Neural-network predictions

Compound	Functional	Remark	Young's modulus [GPa]
amorphous Ag₂₇Sb₂₂S₅₁ (at.%)	ML-r2SCAN+rVV10	a learned potential made the glass	30